a-Al₀.₆₄Si₀.₃Ti₀.₀₆Ox by ML-r²SCAN (remark: a learned potential made the glass) => predicted gap with tail states 3.25 eV
Sc2BeTe4 (C2/m) by ML-r²SCAN+rVV10 => hole mass 0.36 m_e
HfC on top of InAlAs₂(110) by ML-r²SCAN => interface energy 0.91 J/m²
BaCr₂O₆ (Cmcm), (100) slab by ML-r²SCAN+U => surface energy 0.42 J/m²
Ca4As2IBr (P2/m) by ML-r²SCAN+rVV10 => formation energy -1.71 eV per atom
Cu₂GeF₈ (C2/m) by ML-r²SCAN+U and HSE06 => static dielectric constant 6.20
Th₂Zr₁₁Ni₁₃Sn₂ (Cmmm) by ML-r²SCAN => predicted band gap 0.00 eV
monolayer SnO on TaSe2 by ML-r²SCAN+rVV10 with HSE06 band edges (remark: this method failed a lab check) => electron barrier 3.06 eV
TaNb3Tl4O13 (Amm2) by ML-r²SCAN => predicted band gap 0.78 eV
Ba₃Mn₆Ga₈Pt₃Au₃ (P6₃/mmc) by ML-r²SCAN => plasma frequency 2.82 eV
a-Hf-La-O-N (cation ratio Hf:La = 61:39, N/(N+O) = 0.22) by ML-r²SCAN+rVV10 (remark: a learned potential made the glass) => Young's modulus 113 GPa
Li₃Rh₂Ga₄ (P3̄m1) by ML-r²SCAN => phonon-limited resistivity at 300 K 17.2 μΩ cm